Estimates for ideal, clean interfaces

[ML-predicted r²SCAN+rVV10] Nb (110)/RhSi (110) interface (remark: this method has passed no lab check, and failed one on pairs that react): ideal work of separation = 4 J/m²
[ML-predicted r²SCAN+rVV10] HfRu (100) grown on HoMg (110): ideal work of separation = 4 J/m²
[ML-predicted r²SCAN+rVV10] Cd (0001) grown on Ca2AsI (10-11) (remark: this method failed a lab check: work of separation): ideal work of separation = 0.5 J/m²
[ML-predicted r²SCAN+rVV10] CoPt (001) grown on PaAs (100): ideal work of separation = 4.5 J/m²